Rough figures, taken from calculations and perturbed at random

- m-ZrO2, Mg at a Zr site next to an extra, interstitial H atom: approximate HSE06 neutral binding energy 3.98 eV
- wurtzite BeO (P63mc), F at an O site beside B substituting for Be: approximate HSE06 (remark: B_Be–F_O can rearrange into a lower defect) neutral binding energy 3.49 eV
- C-type Sc2O3, Mg_Sc-Mg_Sc pair: approximate HSE06 defect-pair binding energy for Mg_Sc(-1) + Mg_Sc(-1) → Mg_Sc–Mg_Sc(-2) -0.11 eV
- HfZrO4 (Pc), complex of N on the O site and Si at a Hf site, an ordered alloy: approximate HSE06 (remark: N_O–Si_Hf(+5) has rearranged away from the named sites; N_O–Si_Hf(+5) may not be converged; N_O–Si_Hf(+4) has rearranged away from the named sites) energy of the +5/+4 transition below the conduction band bottom 5.46 eV
- wurtzite AlN (P63mc), B-on-Al substitution immediately neighbouring substitutional C on the N site: approximate HSE06 binding energy of the pair in charge state +2 2.3 eV
- crystalline InGaZnO4, with Ga and Zn ordered in rows, Li on Zn's site next to Zn on Ga's site: approximate HSE06 stabilization energy of the pair in Li_Zn(+1) + Zn_Ga(0) → Li_Zn–Zn_Ga(+1) -0.01 eV
- monoclinic HfO2, nearest-neighbor pair of Sr in place of one Hf atom and a N_O substitution: approximate HSE06 (remark: the host may rearrange around N_O–Sr_Hf(+4); N_O–Sr_Hf(+4) may not be converged) transition level above valence band (+4/+3) 0.34 eV
- zinc-blende GaAs, Si_Ga-Si_Ga pair: approximate HSE06 binding energy (positive if they attract) (Fermi level at mid-gap) -0.27 eV
- 4H-SiC (P63mc), P replacing a Si atom beside Cl on the C site: approximate HSE06 (remark: Cl_C–P_Si(+4) may not be converged) pair binding energy (Cl_C(+3) + P_Si(+1) → Cl_C–P_Si(+4)) -2.16 eV
- hexagonal GaN, Be on Ga's site next to Be on Ga's site: approximate HSE06 (remark: the host may rearrange around Be_Ga–Be_Ga(+1)) +1/-1 ionization level above the VBM 0.53 eV
- BAs (F-43m), migration of interstitial Ca, zinc-blende, charge +2: approximate r2SCAN migration enthalpy (in all three dimensions) 2.7 eV
- 2H-WSe2 (P63/mmc), one P atom in place of a host Se atom immediately neighbouring substitutional O on the Se site: approximate HSE06 neutral-state association energy -0.03 eV
- bulk hexagonal BN, nearest-neighbour pair of an empty N lattice site and substitutional C on the B site: approximate HSE06 (remark: C_B–v_N can rearrange into a lower defect) pair binding energy at total charge +2 -1.83 eV
- β-Si3N4, C at a site normally held by N in the first coordination shell of the P_Si substitutional defect: approximate HSE06 (remark: some electrons of C_N–P_Si(-4) may be the host's own; C_N–P_Si(-4) may not be converged) -2/-4 ionization level above the VBM 5.28 eV
- wurtzite ZnO, O vacancy beside Si replacing a Zn atom: approximate HSE06 (remark: Si_Zn–v_O(+4) may not be converged) charge-conserving binding energy for Si_Zn(+2) + v_O(+2) → Si_Zn–v_O(+4) -1.91 eV
- alpha-Al2O3, Ge on Al's site next to Mg on Al's site: approximate HSE06 energy lowering upon pairing, Ge_Al(+1) + Mg_Al(0) → Ge_Al–Mg_Al(+1) 0.47 eV
- C (Fd-3m), nearest-neighbour configuration of a single C interstitial and a single H interstitial: approximate HSE06 binding energy (positive if they attract) (Fermi level at the valence band's top) 2.88 eV
- A-La2O3, nearest-neighbor pair of an O interstitial and an Al_La substitution: approximate HSE06 (remark: the host may rearrange around Al_La–O_i(+2)) +2/+1 level, VBM-referenced 0.73 eV
- bixbyite In2O3, Hf-on-In substitution paired with the V_In defect at nearest-neighbour distance: approximate HSE06 (remark: Hf_In–v_In(+2) can rearrange into a lower defect; the host may rearrange around Hf_In–v_In(+2); v_In(+2) can rearrange into a lower defect; the host may rearrange around v_In(+2)) binding energy evaluated at the host's own trapped hole's level -0.31 eV
- zircon, ZrSiO4, phosphorus in place of one silicon atom next to the silicon vacancy: approximate HSE06 (remark: the host may rearrange around P_Si–v_Si(+3); P_Si–v_Si(+3) has rearranged away from the named sites; the host may rearrange around P_Si–v_Si(+2); P_Si–v_Si can rearrange into a lower defect; a lower state of P_Si–v_Si(+2) may be missing; a lower state of P_Si–v_Si(+3) may be missing) depth of the +3/+2 level below the CBM 6.02 eV
- α-Ge, nearest-neighbour configuration of a single As atom replacing Ge and an interstitial O atom: approximate HSE06 charge-neutral pair binding energy -0.12 eV
- monoclinic Ga2O3, extra Li atom between lattice sites next to the Zn_Ga substitutional defect: approximate HSE06 +2/+1 level, VBM-referenced 0.71 eV
- diamond cubic Si (Fd-3m), Pt atom occupying a Si site next to an extra, interstitial Li atom: approximate HSE06 pair binding energy for a Fermi level at the conduction band's bottom 1.01 eV
- rhombohedral LaAlO3 (R-3c), nearest-neighbour pair of N substituting for O and one N atom in place of a host O atom: approximate HSE06 equilibrium binding energy at mid-gap -0.33 eV
- zinc-blende SiGe, complex of Sn on the Ge site and a V_Si vacancy, an ordered alloy: approximate HSE06 energy of the -1/-2 transition above the valence band top 0.43 eV
- zinc telluride (ZnTe), migration of the vanadium interstitial, neutral charge state, unpaired electrons: 3: approximate HSE06 hybrid DFT (remark: The search reached its limit of time before it had tried every likely hop, so a lower path is likelier than usual; In r2SCAN, at the highest saddle, a mostly filled level lies 0.31 eV above the host's conduction edge, so with that method's gap the defect may not hold this charge there; If the spin changes on the way, to 5 unpaired electrons, the barrier in r2SCAN could be as low as 0.73 eV; If the spin changes on the way, to 5 unpaired electrons, the barrier in HSE06 could be as low as 0.82 eV) migration barrier for 3D percolation 1.01 eV
- zinc-blende AlAs, one Te atom in place of a host As atom adjacent to a vacant As site: approximate HSE06 (remark: Te_As–v_As can rearrange into a lower defect) pair binding energy (Te_As(+1) + v_As(-1) → Te_As–v_As(0)) 0.56 eV
- Si2N2O (Cmc21), nearest-neighbor pair of O substituting for N and a F atom occupying an O site: approximate HSE06 transition level below conduction band (0/-2) 1.69 eV
- α-quartz SiO2 (P3221), Ge substituting for Si as a nearest neighbour of interstitial O: approximate HSE06 binding energy at E_F = mid-gap 0.25 eV
- zinc-blende CdTe, Na on Cd's site next to P on Te's site: approximate HSE06 binding energy for Na_Cd(-1) + P_Te(-1) + h⁺ → Na_Cd–P_Te(-1) 0.43 eV
- orthorhombic YF3, H in interstitial configuration, q = +1: approximate r2SCAN migration energy (within the (0 1 0) plane) 0.25 eV
- hafnon, HfSiO4, nearest-neighbor pair of a N_O substitution and substitutional Al on the Si sublattice: approximate HSE06 (remark: Al_Si–N_O(+6) has rearranged away from the named sites; Al_Si–N_O(+6) may not be converged; N_O(+5) may not be converged; the host may rearrange around N_O(+5)) pair binding energy (Al_Si(+1) + N_O(+5) → Al_Si–N_O(+6)) 4.25 eV